Neural-network predictions

Calculations on KMn$_2$Mg$_9$ (#160) with ML-DFT (PBEsol) yield a predicted band gap of 0.0 eV.